Surrogate-model predictions for known or invented materials.

H2FeSiO4 (P21/c) by ML-r2SCAN+U shifted to the HSE06 gap -> estimated onset energy in excess of the band gap E_g 0.562 eV